Estimates for ideal, clean interfaces

palmierite-type Ba3V2O8(0001) grown on trigonal Er2O2Se(0001) / ML-estimated r2SCAN+rVV10 / ideal work of separation (W_sep) 0.5 J/m2